Estimated by a model fitted to DFT

Crystal	Theory	Remark	Work of interfacial separation [J/m^2]
HoHg(111)/Ga(100) junction	surrogate r²SCAN+rVV10	-	2.2
Pm-3m Sc3InN(110) on Pnma LaCrO3(100)	surrogate r²SCAN+rVV10	this method failed a lab check: work of separation	2.6
TiSb2(110)/tetragonal GeO2(110) junction	surrogate r²SCAN+rVV10	this method failed a lab check: work of separation	1
LiTl(100)/PtCoO2(0001) junction	surrogate r²SCAN+rVV10	-	4.3
InP(111)B/ZnTe(111)B junction	surrogate r²SCAN+rVV10	-	0.7
C2/m MgV2O6(001) on Fm-3m CaF2(110)	surrogate r²SCAN+rVV10	-	0.4
SrSi6N8(010)/RuAl2(001) junction	surrogate r²SCAN+rVV10	-	2.3
NdPt2(100)/AlP(100) junction	surrogate r²SCAN+rVV10	this method failed a lab check: work of separation	3
Cmcm Hf3AlN(001) on Pnnm Bi2O2S(110)	surrogate r²SCAN+rVV10	this method failed a lab check: work of separation	2.5
R-3m KNdTe2(0001) on Pnma SrCaSn(100)	surrogate r²SCAN+rVV10	-	0.6
NdAlO3(01-12)/BiGaO3(001) junction	surrogate r²SCAN+rVV10	-	2.1
Zr2Ni(101)/Mg(0001) junction	surrogate r²SCAN+rVV10	-	2